Surrogate-model predictions

Task: estimate the surrogate r2SCAN+rVV10 result for monoclinic MoO2(100) covered by NiTe2(0001).
Answer: work of separation (WoS) 0.58 J m⁻²

Task: estimate the surrogate r2SCAN+rVV10 result for P63/mmc TlInS2(0001) on R-3m Th3N4(0001).
Answer: work of separation (WoS) 0.37 J m⁻²